Machine-learning estimates, not calculations

| Compound | Functional | Remark | Result |
|---|---|---|---|
| film of LuMg(100) (Pm-3m) on Y2Ti2O7(100) (Fd-3m) | ML-r²SCAN+rVV10 | this method failed a lab check: work of separation | separation work 2.31 J/m^2 |
| Fm-3m ThN(100) on P21/m HfSe3(001) | ML-r²SCAN+rVV10 | this method failed a lab check: work of separation | separation work 1.99 J/m^2 |
| film of RuSb2(101) (Pnnm) on PbTe(100) (Fm-3m) | ML-r²SCAN+rVV10 | - | separation work 1.13 J/m^2 |
| film of SrN6(011) (Fddd) on SrAs(10-10) (P-62m) | ML-r²SCAN+rVV10 | - | separation work 0.72 J/m^2 |
| film of Tc(0001) (P63/mmc) on Zr(10-10) (P63/mmc) | ML-r²SCAN+rVV10 | - | separation work 4.43 J/m^2 |
| film of Ta6S(100) (C2/c) on Re(0001) (P63/mmc) | ML-r²SCAN+rVV10 | - | separation work 4.44 J/m^2 |
| film of Pd(100) (Fm-3m) on ScPtSb(100) (F-43m) | ML-r²SCAN+rVV10 | this method failed a lab check: work of separation | separation work 3.11 J/m^2 |
| film of Tb(0001) (P63/mmc) on Ti2InN(10-10) (P63/mmc) | ML-r²SCAN+rVV10 | - | separation work 2.6 J/m^2 |
| film of Mg2PN3(100) (Cmc21) on MgTi2O5(001) (Cmcm) | ML-r²SCAN+rVV10 | - | separation work 1.25 J/m^2 |
| R-3 MgPdF6(0001) on P-3m1 SnS2(0001) | ML-r²SCAN+rVV10 | - | separation work 0.28 J/m^2 |
| film of TmTl(111) (Pm-3m) on MgO2H2(0001) (P-3m1) | ML-r²SCAN+rVV10 | this method failed a lab check: work of separation | separation work 1.02 J/m^2 |
| film of In(101) on Pd2Si(10−11) | ML-r²SCAN+rVV10 | this method has passed no lab check, and failed one on pairs that react | ideal work of separation (W_sep) 1.94 J/m^2 |
| Fm-3m NbC(100) on P21/c Pt5Se4(001) | ML-r²SCAN+rVV10 | - | separation work 1.35 J/m^2 |
| film of ScPd3(111) (Pm-3m) on CdTe(111)B (F-43m) | ML-r²SCAN+rVV10 | this method failed a lab check: work of separation | separation work 1.58 J/m^2 |
| film of NdB6(111) (Pm-3m) on NbGe2(0001) (P6222) | ML-r²SCAN+rVV10 | - | separation work 2.27 J/m^2 |
| film of MgAu(110) (Pm-3m) on BaS(100) (Fm-3m) | ML-r²SCAN+rVV10 | this method failed a lab check: work of separation | separation work 0.66 J/m^2 |
| film of Ta(100) (Im-3m) on AuSn(10-11) (P63/mmc) | ML-r²SCAN+rVV10 | - | separation work 3.5 J/m^2 |
| P-6m2 TaN(10-11) on P63/mmc PtSn(10-10) | ML-r²SCAN+rVV10 | - | separation work 2.62 J/m^2 |
| film of Pd(111) on 4H-type SiC(10−10) | ML-r²SCAN+rVV10 | this method failed its lab check | ideal work of separation (W_sep) 3.56 J/m^2 |
| film of NbSb2(10-1) (C2/m) on MoTe2(0001) (P63/mmc) | ML-r²SCAN+rVV10 | this method failed a lab check: work of separation | separation work 0.35 J/m^2 |
| Pnma YScO3(001) on Amm2 BaTiO3(010) | ML-r²SCAN+rVV10 | - | separation work 2.76 J/m^2 |
| film of Si(100) (Fd-3m) on CuGaSe2(101) (I-42d) | ML-r²SCAN+rVV10 | - | separation work 1.36 J/m^2 |
| film of Ag3Sn(001) (Pmmn) on LaP(100) (Fm-3m) | ML-r²SCAN+rVV10 | this method failed a lab check: work of separation | separation work 1.06 J/m^2 |
| film of Cu(100) (Fm-3m) on CaPtF6(12-32) (R-3) | ML-r²SCAN+rVV10 | this method failed a lab check: work of separation | separation work 0.93 J/m^2 |